Ba₁₂In₃Cu₃Bi₁₂As [No. 1] | ML-r²SCAN | formation energy per atom: -0.87 eV/atom
Zn₂₇AsSe₂₆ [No. 216] | ML-HSEsol | formation energy per atom: -0.81 eV/atom